Crystal & Space group & System & Functional & Remark & Result \\
\hline
a-Si$_{23.8}$Ta$_{12.2}$O$_{35.8}$N$_{28.2}$ & - & - & ML-r²SCAN with HSE06's shift & a learned potential made the glass; this method failed a lab check & predicted band gap energy by the Tauc method 3.61 eV \\
Na$_{2}$MoO$_{2}$(AlO$_{3}$) & #63 & - & ML-r²SCAN+U & - & modulus of elasticity in shear 57 GPa \\
a-Si$_{20.6}$Mg$_{9.2}$Ta$_{5.7}$O$_{64.5}$ & - & - & ML-r2SCAN meta-GGA & a learned potential made the glass & E$_{form}$ -2.92 eV/atom \\
YAu$_{3}$ & #59 & - & ML-r2SCAN meta-GGA & - & intrinsic resistivity at 300 K 16.6 μΩ-cm \\
Y$_{0.5}$La$_{0.5}$ScO$_{3}$–SrSn$_{0.5}$Zr$_{0.5}$O$_{3}$ heterointerface, pseudomorphic on KTa$_{0.5}$Sb$_{0.5}$O$_{3}$(001) & - & - & an ML model of a dielectric-dependent hybrid + SOC & this method failed a lab check & valence-band edge of La$_{0.5}$Y$_{0.5}$ScO$_{3}$ above that of SrZr$_{0.5}$Sn$_{0.5}$O$_{3}$ 0.75 eV \\
Bi(0001) on Mo-ended Mo2B(001) (CuAl2 structure) & - & - & ML-r²SCAN+rVV10 & this method failed a lab check & interfacial cleavage energy 2.02 J/m² \\
AgGeSiP$_{3}$ & #8 & C substitutional on P (C$_{P}$) & ML-HSE06 hybrid DFT & further charges may be stable & charge-state transition level (−1/0) referenced to the VBM 0.03 eV \\
In$_{0.6875}$Al$_{0.3125}$As$_{0.375}$Sb$_{0.625}$–Ga$_{0.1875}$In$_{0.8125}$As heterointerface, pseudomorphic on InAs(001) & - & - & ML-HSE06 + SOC & this method failed a lab check & conduction-band edge of In$_{0.8125}$Ga$_{0.1875}$As above that of In$_{0.6875}$Al$_{0.3125}$As$_{0.375}$Sb$_{0.625}$ -0.73 eV \\
amorphous indium-germanium-selenium (52 at.% In, 19 at.% Ge and 29 at.% Se) & - & - & ML-r²SCAN+rVV10 & a learned potential made the glass & mass density ρ$_{m}$ 6.01 g/cc \\
Si0.34375Ge0.65625/Si on Ge(110) & - & - & ML-HSE06 + SOC & this method failed a lab check & conduction-band edge of Si above that of Si$_{0.34375}$Ge$_{0.65625}$ -0.40 eV \\
a-Ta$_{0.7}$Sn$_{0.3}$O$_{1.15}$ in contact with 4H-SiC & - & - & ML-r²SCAN with hybrid band edges & a learned potential made the glass; this method failed a lab check & ΔE$_{c}$ (Ta$_{0.7}$Sn$_{0.3}$O$_{1.15}$ relative to 4H-SiC) -0.10 eV \\
BaCu$_{4}$I$_{5}$ & #20 & - & ML-HSEsol & - & low-frequency dielectric constant 9.5 \\